Machine-learning estimates, not calculations

ML-estimated r²SCAN+rVV10 run on tetragonal BaTiO3 (100) deposited on CaGa2As2 (10-14) finished: ideal work of separation (W_sep) = 1.1 J/m²
ML-estimated r²SCAN+rVV10 run on monoclinic MoO2 (100) deposited on Sn (100) finished: ideal work of separation (W_sep) = 0.8 J/m²
ML-estimated r²SCAN+rVV10 run on P63/mmc GaS(0001) on R-3m LaCuO2(11-20) finished: ideal work of separation (W_sep) = 0.3 J/m²
ML-estimated r²SCAN+rVV10 run on Ti3AlC (100) deposited on Ni3P (110) finished: ideal work of separation (W_sep) = 3.9 J/m²